Estimates from a network trained on simulations for materials that may not exist

We ran ML-r²SCAN on the (110) surface of TaYO4 (I41/amd) (from the bulk band edges) and found that its IP is 7.83 eV.
When Rb4Cu10TeS7 (Pmmn, No. 59) is calculated with ML-r²SCAN+rVV10, the ΔHf is -0.60 eV/atom.
We ran ML-r²SCAN on SnCu3Co2Ru2O12 (C2/m, No. 12) and found that its estimated Eg is 0.00 eV.
When melt-quenched amorphous TiO2–ZnO (65 mol% TiO2, 35 mol% ZnO) is calculated with ML-r²SCAN+rVV10 (remark: a learned potential made the glass), the tensile modulus is 114 GPa.
When CeBiTi6Si8O32 (I-4, No. 82) is calculated with ML-HSE06, the estimated Eg is 1.46 eV.
We ran ML-r²SCAN with HSE06 band edges on the ScRh/InGaP2(001) contact (remark: this method failed a lab check) and found that its n-type Schottky barrier height is 0.60 eV.
When rhombohedral BaNiF6(11-20)/tetragonal Ca2ZnN2(001) is calculated with ML-r²SCAN+rVV10 with HSE06 band edges, the VBO (BaNiF6 relative to Ca2ZnN2) is -3.09 eV.
When Li6La5Y2Ga3S18 (Cc, No. 9) is calculated with ML-r²SCAN, the static dielectric constant is 17.3.
We ran ML-r²SCAN and r²SCAN+rVV10 on Cd3Ga3BiSb10Te15 (P63mc) and found that its static dielectric constant is 43.0.
When a vacancy on the Se sublattice in kesterite Cu2ZnSiSe4 (at the allowed chemical potentials that minimize its formation energy) is calculated with ML-r²SCAN+rVV10 with HSE06 band edges (remark: further charges may be stable), the formation energy with the Fermi level at midgap is 2.22 eV.
When tetragonal TaO2(110)/cubic Na2Se(111) is calculated with ML-r²SCAN+rVV10 with HSE06 band edges (remark: this method failed a lab check), the n-type Schottky barrier height is 0.92 eV.
When the Co2Si/AlGaAs2(110) contact is calculated with ML-r²SCAN, the areal energy density of the interface is 1.58 J/m2.
When Na4YTi3Cr3S12 (C2/c, No. 15) is calculated with ML-r²SCAN (remark: without LO-TO splitting), the maximum zone-center phonon frequency (no LO-TO splitting) is 368 cm^-1.
We ran an ML model of a learned potential on amorphous As23Si10Te45Se22 and found that its density is 4.70 g/cc.
When SrIr2In3 (Cmcm, No. 63) is calculated with ML-r²SCAN, the estimated Eg is 0.00 eV.
When Zr4Mo3Ir (Pbcn) is calculated with ML-r²SCAN, the G-modulus is 54 GPa.
When MnSn2O6 (Pbcn, No. 60) is calculated with ML-r²SCAN+U, the ΔHf is -1.88 eV/atom.
When Al2Pt2O7 (C2/m) is calculated with ML-r²SCAN, the G-modulus is 59 GPa.
When hexagonal Na3Sb(10-10) on an orthorhombic Si2N2O(110) substrate is calculated with ML-r²SCAN+rVV10 (remark: this method failed a lab check), the work of separation is 1.44 J/m2.
We ran ML-r²SCAN+rVV10 on cubic Ar(100) on a 1T-PtTe2(0001) substrate (remark: this method failed a lab check) and found that its work of separation is 0.16 J/m2.
We ran ML-HSE06+SOC on the HgxMg1−xS (x = 0.3125)/AlAs1−xSbx (x = 0.5) heterojunction, pseudomorphic on In0.5625Ga0.4375As(001) (remark: this method failed a lab check) and found that its CBO (AlAs0.5Sb0.5 relative to Hg0.3125Mg0.6875S) is 0.77 eV.
We ran ML-r²SCAN on a (001)-oriented Cu3Sb surface (P4/nmm, No. 129) and found that its surface energy γ is 0.15 J/m2.
When MgZrSi2O7 (P3_121, No. 152) is calculated with ML-r²SCAN, the electronic contribution to the dielectric constant from r2SCAN is 3.10.
When the PdGa/c-BN(110) contact is calculated with ML-r²SCAN, the areal energy density of the interface is 3.89 J/m2.